These calculated values have been blurred a little, so none is exact.

Approximate HSE | O substituting for As complexed with Te substituting for As in zinc-blende aluminum arsenide (F$\bar{4}$3m) (remark: the host may rearrange around O_As–Te_As(0)) | binding energy E$_{b}$ for Fermi energy at the conduction band edge (energy cost of separating the pair) | 0.85 eV
For a system consisting of F substituting for O complexed with Mo substituting for In in bixbyite indium oxide (Ia$\bar{3}$), the approximate PBE0 binding energy E$_{b}$ for F$_{\mathrm{O}}$[+] + Mo$_{\mathrm{In}}$[+] -> (F$_{\mathrm{O}}$–Mo$_{\mathrm{In}}$)[2+] (energy cost of separating the pair) is -0.60 eV.
The binding energy E$_{b}$ for N$_{\mathrm{O}}$[3+] + Va$_{\mathrm{Al}}$[−] -> (N$_{\mathrm{O}}$–Va$_{\mathrm{Al}}$)[2+] (energy cost of separating the pair) for N on O's site next to a vacancy of Al in rhombohedral LaAlO3 (R-3c) (remark: the host may rearrange around v_Al(-1)), according to approximate PBE0, is 6.10 eV.
Our approximate HSE estimate of the binding energy E$_{b}$ for Fermi energy at the conduction band edge (energy cost of separating the pair) for Al substituting for Hf complexed with an interstitial H atom in HZO (Pc, an ordered alloy) is -0.4 eV.
For Si substituting for Zr complexed with Si substituting for Zr in monoclinic zirconia (P2$_{1}$/c) (remark: some electrons of Si_Zr–Si_Zr(-2) may be the host's own), the approximate HSE binding energy E$_{b}$ for Si$_{\mathrm{Zr}}$[−] + Si$_{\mathrm{Zr}}$[−] -> (Si$_{\mathrm{Zr}}$–Si$_{\mathrm{Zr}}$)[2−] (energy cost of separating the pair) is about 1.08 eV.
According to approximate HSE, the binding energy E$_{b}$ for Va$_{\mathrm{Mg}}$[−] + Va$_{\mathrm{O}}$[2+] -> (Va$_{\mathrm{Mg}}$–Va$_{\mathrm{O}}$)[+] (energy cost of separating the pair) for a magnesium–oxygen divacancy in rock-salt magnesium oxide equals 1.57 eV.
The short answer is that the approximate r²SCAN binding energy E$_{b}$ for Ga$_{\mathrm{Zn}}$[+] + W$_{\mathrm{In}}$[3+] -> (Ga$_{\mathrm{Zn}}$–W$_{\mathrm{In}}$)[4+] (energy cost of separating the pair) for antisite Ga on the Zn sublattice complexed with W substituting for In in IGZO (P2/m, an ordered alloy) (remark: Ga_Zn–W_In(+4) may not be converged; W_In(+3) may not be converged) is -1.15 eV.
The approximate PBE0 binding energy E$_{b}$ for Ca$_{\mathrm{Zr}}$[2−] + Y$_{\mathrm{Zr}}$[−] -> (Ca$_{\mathrm{Zr}}$–Y$_{\mathrm{Zr}}$)[3−] (energy cost of separating the pair) for Ca substituting for Zr complexed with Y substituting for Zr in monoclinic zirconia (P2$_{1}$/c) is -0.61 eV.
The short answer is that the approximate HSE binding energy E$_{b}$ for Fermi energy at mid-gap (energy cost of separating the pair) for F on O's site next to Hf on Al's site in rhombohedral LaAlO3 (R-3c) is about -0.61 eV.
The approximate HSE data give the binding energy E$_{b}$ for Fermi energy at mid-gap (energy cost of separating the pair) for Mg substituting for Hf complexed with Ta substituting for Hf in monoclinic hafnium oxide as about 0.3 eV.
